ML-r2SCAN+rVV10 with HSE06 band edges gives Fm-3m NaBr(100) on P2/c InNbO4(110) a valence offset (film less substrate) of 0.84 eV.

ML-DFT (r2SCAN) gives Sb41Ga5S54 glass (remark: a learned potential made the glass) a static dielectric constant of 20.7.

ML-DFT (r2SCAN) gives Ti5Si2Sb (Cmcm) a predicted band gap of 0.00 eV.

ML-r2SCAN+D3 gives Sb32Si11Te57 glass (remark: a learned potential made the glass) a formation energy of 0.02 eV/atom.

ML-r2SCAN+rVV10 predicts that C8H12Li2O6 (P2_1, monoclinic) has an electron effective mass of 6.0 m_e.

ML-r2SCAN+rVV10 predicts that a stack of two AgMnP2Se6 monolayers (remark: this method failed a lab check) has a work of separation of 0.274 J/m².

ML-r2SCAN+rVV10 gives Li5InO4 (C2/m) a hole mass of 2.23 m_e.

ML-hybrid DFT (HSE06) predicts that a native zinc interstitial (Zn_i) in strontium zinc oxide (Cmcm, orthorhombic) (remark: further charges may be stable) has a transition level above valence band (+1/0) of 3.37 eV.